Properties predicted by machine learning for known or invented materials (not simulated directly).

With ML-r2SCAN shifted to the HSE06 gap, we obtain for triclinic BaAg(SO4)2 (P-1) a photon energy at which the direct absorption coefficient reaches 10 μm⁻¹ of 2.19 eV.
With ML-r2SCAN+rVV10 shifted to the HSE06 gap, we obtain for BaAl2As2 (P2/m) a photon energy at which the direct absorption coefficient reaches 10 μm⁻¹ of 2.21 eV.
Calculations on Tl2SiTe3O12 (R-3m) with ML-r2SCAN shifted to the HSE06 gap yield a photon energy at which the direct absorption coefficient reaches 10 μm⁻¹ of 4.58 eV.
Calculations on triclinic BaCa(SeO4)2 (P-1) with ML-r2SCAN shifted to the HSE06 gap yield a photon energy at which the direct absorption coefficient reaches 10 μm⁻¹ of 6.95 eV.
Calculations on Sr5Cd3Mn3Ti5O24 (P1) with ML-r2SCAN+U shifted to the HSE06 gap yield a photon energy at which the direct absorption coefficient reaches 10 μm⁻¹ of 3.37 eV.
With ML-r2SCAN+U shifted to the HSE06 gap, we obtain for triclinic Yb2Co(SeO4)2(IrO3)2 (P-1) a photon energy at which the direct absorption coefficient reaches 10 μm⁻¹ of 2.20 eV.
Calculations on rhombohedral barium gadolinium oxide Ba3Gd4O9 (R3) with ML-r2SCAN shifted to the HSE06 gap yield a photon energy at which the direct absorption coefficient reaches 10 μm⁻¹ of 5.50 eV.
Calculations on trigonal thallium silver thorium chloride TlAgThCl6 (P-31c) with ML-r2SCAN+rVV10 shifted to the HSE06 gap yield a photon energy at which the direct absorption coefficient reaches 10 μm⁻¹ of 5.39 eV.
With ML-r2SCAN shifted to the HSE06 gap, we obtain for monoclinic Li2NiGeS4 (C2) a photon energy at which the direct absorption coefficient reaches 10 μm⁻¹ of 3.00 eV.
With ML-r2SCAN+rVV10 shifted to the HSE06 gap, we obtain for tetragonal francium calcium phosphide FrCaP (P4/nmm) a photon energy at which the direct absorption coefficient reaches 10 μm⁻¹ of 2.86 eV.
With ML-r2SCAN+rVV10 shifted to the HSE06 gap, we obtain for monoclinic strontium calcium antimonide Sr2Ca3Sb4 (P21/c) a photon energy at which the direct absorption coefficient reaches 10 μm⁻¹ of 1.71 eV.
Calculations on monoclinic CaMgZnO4F (C2/c) with ML-r2SCAN+U shifted to the HSE06 gap yield a photon energy at which the direct absorption coefficient reaches 10 μm⁻¹ of 3.95 eV.